Crystal & Symmetry & Case & Functional & Remark & Trap level E_t − E_v (-1/0) [eV] \\
\hline
ordered ZnSe0.8S0.2 & P3m1, trigonal & S_i & ML-r2SCAN+rVV10 with HSE06 band edges & further charges may be stable & 1.94 \\
AgCd2InSe4 & I-42m, tetragonal & Mg_In & ML-DFT-HSE06 & further charges may be stable & 0.04 \\